Learned estimates of DFT results for materials that may not exist:

With ML-HSE06 with spin–orbit coupling, we obtain for the In0.8125Ga0.1875As0.5P0.5–Hg0.1875Zn0.8125Se0.875Te0.125 heterointerface on a (001) GaAs substrate (remark: this method failed a lab check) a hole barrier from the first layer into the second of 0.39 eV.